Rough figures, taken from calculations and perturbed at random

Formula & Symmetry & Case & Method & Remark & Result \\
\hline
hexagonal GaN & - & Mg-on-Ga substitution next to the Mg_Ga substitutional defect & approximate HSE06 & - & E_B (neutral) 0.18 eV \\
germanium & - & Ga_Ge-Li_i complex & approximate HSE06 & - & binding energy (positive if they attract) (Ga_Ge(-1) + Li_i(+1) → Ga_Ge–Li_i(0)) 0.2 eV \\
α-Al2O3 & R-3c & N atom occupying an O site beside Mg substituting for Al & approximate HSE06 & Mg_Al–N_O(-2) is lower with its parts further apart & binding energy at E_F = the conduction band's bottom -1.41 eV \\
bixbyite In2O3 & Ia-3 & Si on In's site next to Zr on In's site & approximate HSE06 & - & complex binding energy, Si_In(+1) + Zr_In(+1) → Si_In–Zr_In(+2) -0.28 eV \\
wurtzite AlN & - & S on N's site next to Sc on Al's site & approximate HSE06 & - & binding energy for E_F pinned at the conduction band's bottom 0.1 eV \\
β-Ga2O3 & - & first-neighbour pair formed by the Hf_Ga substitutional defect and an interstitial O atom & approximate HSE06 & - & neutral complex dissociation energy 1.46 eV \\
Hf0.5Zr0.5O2 in hafnia's polar orthorhombic form, with Hf and Zr in alternate (001) planes & - & vacant O site next to Al at a site normally held by Hf & approximate HSE06 & - & binding energy (positive if they attract) (Al_Hf(0) + v_O(+2) → Al_Hf–v_O(+2)) 0.67 eV \\
monoclinic HfO2 & P21/c & Al atom occupying a Hf site next to a Cu_i interstitial & approximate HSE06 & - & pair binding energy at total charge +3 1.22 eV \\
rhombohedral perovskite LaAlO3 & - & nearest-neighbour configuration of the Si-on-Al substitution and substitutional Si on the Al site & approximate HSE06 & - & binding energy (positive if they attract) (Si_Al(+1) + Si_Al(+1) → Si_Al–Si_Al(+2)) -0.35 eV \\
zinc-blende InP & - & N on P's site next to Sn on In's site & approximate HSE06 & - & neutral complex dissociation energy 0.06 eV \\
beta-SiC & - & vacant C site as a nearest neighbour of the B_Si substitutional defect & approximate HSE06 & - & energy lowering upon pairing, B_Si(-1) + v_C(+2) → B_Si–v_C(+1) 2.34 eV \\
sphalerite ZnTe & - & H interstitial adjacent to P on the Te sublattice & approximate HSE06 & - & reaction energy gain for P_Te(-1) + H_i(+1) → P_Te–H_i(0) 0.8 eV \\
2H-WSe2 & P63/mmc & first-neighbour pair formed by the W monovacancy and Mo substituting for W & approximate HSE06 & - & binding energy (Fermi level at the conduction band's bottom) 0.36 eV \\
zinc-blende GaAs & - & substitutional Te on the As site with As occupying one Ga site as its nearest neighbour & approximate HSE06 & - & binding energy for all-neutral constituents -0.04 eV \\
wurtzite BeO & P63mc & V_Be vacancy beside substitutional B on the Be sublattice & approximate HSE06 & - & binding energy for B_Be(-1) + v_Be(-2) → B_Be–v_Be(-3) -0.4 eV \\
crystalline InGaZnO4, with Ga and Zn ordered in rows & - & Hf on In's site next to Sn on Ga's site & approximate HSE06 & Hf_In–Sn_Ga(+2) can rearrange into a lower defect & binding energy evaluated at mid-gap -0.5 eV \\
alpha-SnO & - & N on the O sublattice with a single Na atom replacing Sn as its nearest neighbour & approximate HSE06 & - & neutral-state association energy -0.94 eV \\
bixbyite Sc2O3 & - & Al_Sc substitutional defect in the first coordination shell of a vacancy on the O sublattice & approximate HSE06 & - & binding energy, neutral complex from neutral partners -0.23 eV \\
wurtzite ZnO & P63mc & complex of a silver atom occupying a zinc site and a hydrogen atom at an interstitial site & approximate HSE06 & - & stabilization energy of the pair in Ag_Zn(-1) + H_i(+1) → Ag_Zn–H_i(0) 1.48 eV \\
silicon & - & Au_Si-Se_Si pair & approximate HSE06 & - & binding energy (positive if they attract) (Au_Si(0) + Se_Si(+1) → Au_Si–Se_Si(+1)) 2.04 eV \\
zinc-blende GaP & - & Te_P-V_P pair & approximate HSE06 & Te_P–v_P can rearrange into a lower defect; v_P can rearrange into a lower defect & binding energy for Te_P(+1) + v_P(+1) → Te_P–v_P(+2) 0.53 eV \\
monoclinic ZrO2 & - & O vacancy paired with the O vacancy & approximate HSE06 & - & binding energy of the complex formed via v_O(-1) + v_O(0) → v_O–v_O(-1) 0.44 eV \\
α-quartz SiO2 & - & B_Si-P_Si complex & approximate HSE06 & - & stabilization energy of the pair in B_Si(0) + P_Si(+1) → B_Si–P_Si(+1) 0.68 eV \\
2H-MoS2 & P63/mmc & Re_Mo substitutional defect with the F_S substitutional defect as its nearest neighbour & approximate HSE06 & the donor level of Re_Mo is probably too deep & binding energy at E_F = the conduction band's bottom 0.41 eV \\
β-Si3N4 & - & P_Si substitutional defect in the first coordination shell of one Si atom in place of a host N atom & approximate HSE06 & P_Si–Si_N(+2) can rearrange into a lower defect; the host may rearrange around P_Si–Si_N(+2); P_Si–Si_N can rearrange into a lower defect & binding energy (positive if they attract) (Fermi level at the valence band's top) 0.34 eV \\
C & Fd-3m & nearest-neighbor pair of nitrogen in place of one carbon atom and an Al_C substitution & approximate HSE06 & - & binding energy (positive if they attract) (Al_C(-1) + N_C(0) → Al_C–N_C(-1)) 2.14 eV \\
rutile SnO2 & - & Ga on Sn's site next to a vacancy of O & approximate HSE06 & - & binding energy (positive if they attract) (Ga_Sn(0) + v_O(+2) → Ga_Sn–v_O(+2)) 0.96 eV \\
B1 MgO & - & nearest-neighbor pair of Ti on the Mg site and B substituting for Mg & approximate HSE06 & B_Mg–Ti_Mg(-2) has rearranged away from the named sites; the host may rearrange around B_Mg–Ti_Mg(-2); some electrons of B_Mg–Ti_Mg(-2) may be the host's own; B_Mg–Ti_Mg can rearrange into a lower defect; some electrons of B_Mg(-2) may be the host's own & fixed-charge binding energy for B_Mg(-2) + Ti_Mg(0) → B_Mg–Ti_Mg(-2) 1.09 eV \\
cuprite Cu2O & - & Cl_O-H_i complex & approximate HSE06 & the host may rearrange around Cl_O(-1); the host may rearrange around H_i(-1) & reaction energy gain for Cl_O(-1) + H_i(-1) → Cl_O–H_i(-2) 1.06 eV \\
rutile TiO2 & - & aluminum substituting for titanium paired with gallium substituting for titanium & approximate HSE06 & sensitive to the host's soft mode & binding energy in the neutral charge state 0.71 eV \\
In0.5Ga0.5As, with In and Ga in alternate (001) planes (the real alloy is mostly random) & - & Si-on-In substitution and Te at a site normally held by As on neighbouring sites & approximate HSE06 & - & binding energy (positive if they attract) (between neutral defects) -0.52 eV \\